Estimated by a model fitted to DFT

α-Al2O3, B at a site normally held by Al and Te at a site normally held by O side by side by ML-estimated HSE06 → charge-neutral pair binding energy 1.6 eV
h-BN (P63/mmc), Be on B's site next to Na on B's site by ML-predicted HSE06 → pair binding energy at total charge -3 -1.73 eV
β-Ga2O3, interstitial Cr with a single Mo atom replacing Ga as its nearest neighbour by ML-HSE06 (remark: shallow levels aren't counted) → thermodynamic charge transition level (+1/0) from the valence band 3.73 eV
2H-AlN, Na_Al-Ni_Al complex by ML-estimated HSE06 (remark: shallow levels aren't counted) → -1/-2 level, VBM-referenced 1.83 eV
HfO2 (Pca21), phosphorus at an oxygen site next to a silicon atom occupying a hafnium site by estimated HSE06 (remark: shallow levels aren't counted) → location of ε(+3/+1) above the valence band edge 2.77 eV
monoclinic ZrO2, Re on the Zr sublattice and a single Mo atom replacing Zr on neighbouring sites by estimated HSE06 (remark: shallow levels aren't counted) → transition level above valence band (+5/+4) 1.82 eV
β-Si3N4, La_Si substitution next to silicon on the nitrogen site by ML-HSE06 → energy lowering upon pairing, La_Si(+1) + Si_N(+2) → La_Si–Si_N(+3) 4.29 eV
rutile SnO2, complex of Zn on the Sn sublattice and As substituting for O at nearest-neighbour separation by ML-HSE06 → reaction energy gain for As_O(0) + Zn_Sn(-2) → As_O–Zn_Sn(-2) 0.91 eV